{"formula": "amorphous Ni46Ti28Si16Al10 oxide", "xc": "ML-r²SCAN", "remark": "a learned potential made the glass", "static dielectric constant": 13.1}
{"formula": "CuHg2Be2InTe6", "sg": "Pca2_1", "xc": "ML-r²SCAN", "mean lattice thermal conductivity with one isotope of each element at 300 K by the Boltzmann equation in r2SCAN [W/(m K)]": 1.26}